compound & space group & theory & energy offset of the second conduction band from the first [eV] \\
\hline
TiN$_5$H$_5$Cl$_3$ & P2$_1$/m, No. 11 & ML-r2SCAN+rVV10 & 0.00 \\
Sc(NH$_3$)I$_3$ & P$\bar{1}$, No. 2 & ML-r2SCAN+rVV10 & 0.04 \\
RbTl$_4$Cl$_5$ & Immm, No. 71 & ML-r2SCAN+rVV10 & 0.19 \\
Sc$_2$IBr$_2$ & C2/m, No. 12 & ML-r2SCAN+rVV10 & 0.18 \\
C16H14CdN2O6 & C2/c & ML-r2SCAN+rVV10 & 0.02 \\
LiLaHf2N4 & Cmcm & ML-r2SCAN meta-GGA & 0.60 \\
ClO$_{9}$S$_{2}$Tc & P$\bar{1}$ & ML-r2SCAN+rVV10 & 0.02 \\
CaMgCu$_2$Si$_2$C$_2$O$_{12}$ & P2$_1$2$_1$2$_1$, No. 19 & ML-r2SCAN meta-GGA & 0.00 \\
RbPoO2(OK) & P-1 & ML-r2SCAN meta-GGA & 0.30 \\
NbIBr$_2$Cl & Immm, No. 71 & ML-r2SCAN meta-GGA & 0.17 \\
BaTcO$_4$Cl & C2/m, No. 12 & ML-r2SCAN+rVV10 & 0.02 \\
CsK2NbO4 & I-42m & ML-r2SCAN meta-GGA & 1.17 \\